crystal; symmetry; case; functional; mean electron mass [m_e]
TbGd3P15N5; C2/m, no. 12; -; ML-r2SCAN; 1.23
LaCu2ScO2Se2; P4mm, no. 99; -; ML-r2SCAN; 1.40
Rb4ZnP2S8; P-1, no. 2; -; ML-r2SCAN+rVV10; 1.88
Zn4Be6Ge3Th7N20; Pm, no. 6; carriers: electrons; ML-HSE06 with spin-orbit coupling where it matters; 0.84
Ba2RaMo4(P2O7)4; P1, no. 1; -; ML-r2SCAN+U; 14.2
BaSnSi3O9; P-6c2; -; ML-r2SCAN; 0.52
Rb2ZnP2S6; P-1; -; ML-r2SCAN+rVV10; 0.98
C4H10N4Rb2O7; P-1; -; ML-r2SCAN+rVV10; 14.4
Na2ZrTe3; C2/m, no. 12; -; ML-r2SCAN; 0.90
TlMgCl3; P63/mmc; -; ML-r2SCAN+U+rVV10; 0.60
KRb2Li2CuI9; C2/m, no. 12; -; ML-r2SCAN+rVV10; 1.20
As2S3 (diarsenic trisulfide); R-3m, no. 166; -; ML-r2SCAN+rVV10; 0.236
CsBe2Cl5; C2, no. 5; -; ML-r2SCAN+rVV10; 0.47
CaU(AsO4)2; Pnma, no. 62; -; ML-r2SCAN+U; 20.6
Ac2CoHfO6; P21/c, no. 14; -; ML-r2SCAN; 13.9
TlCaF3; R3m, no. 160; -; ML-r2SCAN; 0.59
C5H5AsTe2; Pca21, no. 29; -; ML-r2SCAN+rVV10; 1.54
NH4BSbO4F; P213, no. 198; -; ML-r2SCAN; 0.56
Cu2CdSiSe4; Pmn21, no. 31; -; ML-r2SCAN; 0.127
CdNiHf2O7; Cmcm, no. 63; -; ML-r2SCAN; 1.25
InMoF6; Pc, no. 7; -; ML-r2SCAN+U; 0.66
TlZnInF6; Imma, no. 74; -; ML-r2SCAN; 1.06
Sc10Mo2W3N20; P21/m, no. 11; -; ML-r2SCAN; 1.23
Cu2Ti5O11; P-1; -; ML-r2SCAN; 4.4